Ga3 Sc3 Sn2 Zn1 [#189] was studied in ML-r²SCAN, where its interband ε2 (0.75 eV) equals 38.